Surrogate-model predictions for materials that may not exist (not first-principles results):

Be3GeSi2O9 in P2_1/c, no. 14, O vacancy (VO) / ML-DD-RSH-CAM (remark: further charges may be stable) / acceptor ionization energy (−/0): 8.26 eV
Cs4Th4Ag4Te3S9 in P3m1, no. 156 / ML-r²SCAN+rVV10 / average electron effective mass: 0.92 m₀
KTlS in C2/m, no. 12 / ML-r²SCAN / electronic contribution to the dielectric constant: 5.14
Mg2Al8Ir2Pd3Rh in Cm, no. 8 / ML-r²SCAN / heat of formation: -0.81 eV per atom
RbNa2BO3 in Pmmn, O vacancy / ML-r²SCAN with HSE06 band edges (remark: further charges may be stable) / E(0/+) - E_VBM: 2.76 eV
NaTlCaCl6 in P-31c, no. 163 / ML-r²SCAN / electronic contribution to the dielectric constant: 3.03
a-As9S24Sb59Te8 / ML-r²SCAN+rVV10 (remark: a learned potential made the glass) / mass density: 5.35 g/cm3
FrScReIr4Ge2(112) in P4/mmm, no. 123 / ML-r²SCAN / workfunction: 3.72 eV
InGaTe2(11-20) in R3m, no. 160 / ML-r²SCAN+rVV10 / IP: 5.13 eV
a-Hf0.63Zr0.22Sr0.15O1.85 / ML-r²SCAN with HSE06's shift (remark: a learned potential made the glass; this method failed a lab check) / estimated Tauc-plot optical bandgap: 5.39 eV
CuInSiSe4 in I-4 / ML-r²SCAN / bulk modulus: 37.8 GPa
Er/AlGaN2(0001) stack / ML-r²SCAN / interface energy E_int: -2.28 J/m2
a-Zn0.69In0.19Ga0.12O1.155 / ML-r²SCAN+rVV10 (remark: a learned potential made the glass) / modulus of elasticity in tension: 96 GPa
amorphous Pb67Ta33 oxide / ML-r²SCAN+rVV10 (remark: a learned potential made the glass) / modulus of elasticity in tension: 38.9 GPa
NiTe2/WSSe monolayer (S side down) contact / ML-r²SCAN+rVV10 / energy per unit area to separate the interface into unrelaxed slabs: 0.29 J/m2
Ce2Cr2C3 in C2/m, no. 12 / ML-r²SCAN / bulk modulus: 126 GPa
film of CrW on amorphous Al2O3, with 4.5 interfacial O atoms per nm² / ML-r²SCAN (remark: a learned potential made the glass) / work per unit area to separate the interface without relaxation: 2.04 J/m2
monoclinic Ga2O3(100)/cubic YN(100) stack / ML-r²SCAN+rVV10 with HSE06 band edges / valence band step from YN to Ga2O3: -3.08 eV
LaSc2Cu2Ga2 in R-3m, no. 166 / ML-r²SCAN / heat of formation: -0.49 eV per atom
monolayer MoSi2N4 on 1T-TaS2 / ML-r²SCAN+rVV10 / energy per unit area to separate the interface into unrelaxed slabs: 0.31 J/m2
CsAlSe2 in I-42d, no. 122 / ML-r²SCAN+rVV10, quasi-harmonic to first order / direction-averaged linear expansion coefficient α_L(300 K) computed with the r2SCAN functional: 18.5 ppm/K
Al3CoPd6Pt2 in P4/mmm, no. 123 / ML-r²SCAN / shear modulus G: 75 GPa
KRhIO6 in P312, no. 149 / ML-r²SCAN, quasi-harmonic to first order / direction-averaged linear expansion coefficient α_L(300 K) computed with the r2SCAN functional: 11.8 ppm/K
Ag2BiLaTe4 in P4_2/mmc, no. 131, neutral Bi vacancy (VBi), Bi-rich / ML-r²SCAN+rVV10 / defect formation energy: 0.99 eV
P42/mnm RuO2(110) on R3m MoS2(0001) / ML-r²SCAN+rVV10 (remark: this method failed a lab check) / work of interfacial separation: 0.40 J/m2
Li4Ca2As5 in R3m, no. 160, Ca–Li antisite pair, charge: 0 / ML-r²SCAN / E_f (close antisite pair): 0.97 eV
LaPd3Ge2(110) in C2/m, no. 12 / ML-RPBE / ΔE_OOH* (RPBE): 2.42 eV
Ni2VTe3(0001) in P6_3/mmc, no. 194 / ML-RPBE / ΔE_CO* (RPBE): -0.66 eV
Sr6Mg23Bi in Fm-3m, no. 225 / ML-r²SCAN, quasi-harmonic to first order / direction-averaged linear expansion coefficient α_L(300 K) computed with the r2SCAN functional: 19.3 ppm/K
NdSm3Re4O16 in P321, no. 150 / ML-r²SCAN and HSE06 / electronic contribution to the dielectric constant: 5.06
TlCu2S2 in I4/mmm / ML-r²SCAN / intrinsic resistivity at 300 K: 44.3 uOhm cm
fcc Cu(111) contact to tetragonal PbClF(001), fit 2 / ML-r²SCAN+rVV10 with HSE06 band edges (remark: this method failed a lab check) / Schottky barrier to the conduction band: 0.73 eV